Machine-learning estimates, not calculations

Crystal, Functional, Remark, Result
LaZn(110) on a CaSc2O4(100) substrate, ML-r2SCAN+rVV10, this method failed a lab check: work of separation, work of separation (WoS) 1.29 J m⁻²
Nb(110) on Si-ended W5Si3(110) (W5Si3 structure), ML-r2SCAN+rVV10, "this method has passed no lab check, and failed one on pairs that react", interfacial cleavage energy 4.18 J m⁻²
Pm-3m TlBr(100) on Cmc21 Cs2S3(010), ML-r2SCAN+rVV10, -, work of separation (WoS) 0.47 J m⁻²
Ge(111) on a NaH(100) substrate, ML-r2SCAN+rVV10, -, work of separation (WoS) 0.74 J m⁻²
NiS(11-20) on a Na(100) substrate, ML-r2SCAN+rVV10, -, work of separation (WoS) 1.86 J m⁻²
VIr3(111) on an Au(100) substrate, ML-r2SCAN+rVV10, -, work of separation (WoS) 3.29 J m⁻²
CaH2(001) on a FeAs2(001) substrate, ML-r2SCAN+rVV10, -, work of separation (WoS) 1.36 J m⁻²
film of Ce(001) on aluminium diboride-type ScB2(10−11), ML-r2SCAN+rVV10, "this method has passed no lab check, and failed one on pairs that react", interfacial cleavage energy 2.49 J m⁻²
film of Ca(111) on B-terminated aluminium diboride-type AlB2(0001), ML-r2SCAN+rVV10, "this method has passed no lab check, and failed one on pairs that react", interfacial cleavage energy 3.09 J m⁻²
K2PdCl4(001) on a ferroelectric orthorhombic ZrO2(100) substrate, ML-r2SCAN+rVV10, -, work of separation (WoS) 0.25 J m⁻²
InI(111) on a RuSb2(010) substrate, ML-r2SCAN+rVV10, -, work of separation (WoS) 0.66 J m⁻²
Ru4Si3(001) on an YH2(111) substrate, ML-r2SCAN+rVV10, -, work of separation (WoS) 2.44 J m⁻²
I41/a SrZnF4(101) on Fm-3m Rb2PbCl6(100), ML-r2SCAN+rVV10, -, work of separation (WoS) 0.36 J m⁻²
bcc W(100) on a hexagonal Co(10-10) substrate, ML-r2SCAN+rVV10, -, work of separation (WoS) 4.62 J m⁻²
P6222 NbSi2(10-10) on P4/nmm LaOF(100), ML-r2SCAN+rVV10, this method failed a lab check: work of separation, work of separation (WoS) 1.37 J m⁻²
Bi(0001) on a Pr2O2Te(101) substrate, ML-r2SCAN+rVV10, this method failed a lab check: work of separation, work of separation (WoS) 0.43 J m⁻²
film of Pb(111) on TiO2(100) (rutile type), ML-r2SCAN+rVV10, this method failed a lab check: a work of adhesion's change between two substrates, interfacial cleavage energy 0.47 J m⁻²
Nb5Te4(100) on an YB12(100) substrate, ML-r2SCAN+rVV10, -, work of separation (WoS) 0.91 J m⁻²
NiGe(101) on a ZnF2(110) substrate, ML-r2SCAN+rVV10, this method failed a lab check: work of separation, work of separation (WoS) 0.55 J m⁻²
film of Hf(0001) on orthorhombic perovskite-type YAlO3(001), ML-r2SCAN+rVV10, this method failed a lab check: a work of adhesion's change between two substrates, interfacial cleavage energy 2.44 J m⁻²
PtCoO2(01-12) on a LaTe(100) substrate, ML-r2SCAN+rVV10, -, work of separation (WoS) 2.23 J m⁻²
Pm-3n Nb3Te(111) on Fm-3m Ag(111), ML-r2SCAN+rVV10, -, work of separation (WoS) 2.35 J m⁻²
MnS(100) on a TaON(100) substrate, ML-r2SCAN+rVV10, -, work of separation (WoS) 1.15 J m⁻²
YCo5(10-10) on a Ru(10-10) substrate, ML-r2SCAN+rVV10, -, work of separation (WoS) 4.5 J m⁻²
P6/mmm YCu5(11-21) on P63/mmc Re(10-11), ML-r2SCAN+rVV10, -, work of separation (WoS) 3.91 J m⁻²
LaMg2(111) on a LaCu2(0001) substrate, ML-r2SCAN+rVV10, -, work of separation (WoS) 2.43 J m⁻²
film of CoAl(110) on sinoite-type Si2N2O(010), ML-r2SCAN+rVV10, this method failed its lab check, interfacial cleavage energy 2.14 J m⁻²
LiI(100) on an InS(100) substrate, ML-r2SCAN+rVV10, -, work of separation (WoS) 0.2 J m⁻²
Ni3Sn4(001) on an YNiBi(100) substrate, ML-r2SCAN+rVV10, this method failed a lab check: work of separation, work of separation (WoS) 2.03 J m⁻²
Pt(111) on NiSi2(111) (fluorite structure), ML-r2SCAN+rVV10, "this method has passed no lab check, and failed one on pairs that react", interfacial cleavage energy 4.11 J m⁻²
MnSb(10-11) on an Al(100) substrate, ML-r2SCAN+rVV10, -, work of separation (WoS) 1.94 J m⁻²
PbBr2(100) on a cubic GeTe(100) substrate, ML-r2SCAN+rVV10, -, work of separation (WoS) 0.2 J m⁻²